These calculated values have been blurred a little, so none is exact

1. 4H-SiC (P63mc), Mg on Si's site next to Mg on Si's site: approximate DFT-HSE06 (remark: Mg_Si–Mg_Si(-4) may not be converged; Mg_Si–Mg_Si can rearrange into a lower defect) transition level above valence band (-3/-4) 2.42 eV